{"formula": "amorphous Zr91N9 oxide", "xc": "ML-r2SCAN with HSE06's shift", "remark": "a learned potential made the glass; this method failed a lab check", "estimated Tauc bandgap Eg [eV]": 4.51}
{"formula": "amorphous Ge23Sn5Te37Se35", "xc": "ML-r2SCAN with HSE06's shift", "remark": "a learned potential made the glass; this method failed a lab check", "estimated Tauc bandgap Eg [eV]": 0.81}